Predictions of a model fitted to DFT for known or invented materials (not simulated directly).

Task: estimate the ML-r2SCAN+rVV10 result for the interface between Pt(111) and TiAl-terminated antiperovskite-type Ti₃AlC(001) (remark: this method failed a lab check).
Answer: Young contact angle θY 0 deg

Q: What does ML-r2SCAN+rVV10 give for the interface between Cu(001) and fluorite-type BaF₂(110) (remark: this method failed a lab check)?
A: The Young contact angle θY is 142 deg.

Q: What does ML-r2SCAN+rVV10 give for AgMg(110) on Mg2SiO4(100) (olivine structure) (remark: this method failed a lab check)?
A: The Young contact angle θY is 93 deg.

Task: estimate the ML-r2SCAN+rVV10 result for the interface between Os(0001) and Ta-terminated aluminium diboride-type TaB₂(0001) (remark: this method failed a lab check).
Answer: Young contact angle θY 39 deg